Estimates for ideal, clean interfaces

Formula  Method  Remark  Work of separation per unit area [J/m^2]
film of LaH₂ (111) on Li₃N (101̄0)  ML-estimated r2SCAN+rVV10  this method failed a lab check: work of separation  0.94
film of Y₂C₃ (110) on Os (0001)  ML-estimated r2SCAN+rVV10  -  2.88
Pa-3 ZnSe2(110) on Fm-3m Na2Te(110)  ML-estimated r2SCAN+rVV10  -  0.61
film of RbLaSe₂ (101̄4) on PdS (001)  ML-estimated r2SCAN+rVV10  -  0.92
film of PbF₄ (001) on LiI (100)  ML-estimated r2SCAN+rVV10  -  0.75
film of TlCl (100) on NaCl (110)  ML-estimated r2SCAN+rVV10  -  0.25
film of CuAu (110) on Mg₃Sb₂ (101̄1)  ML-estimated r2SCAN+rVV10  this method failed a lab check: work of separation  1.35
film of ThRh₃ (111) on Sb₂Te (0001)  ML-estimated r2SCAN+rVV10  -  2.36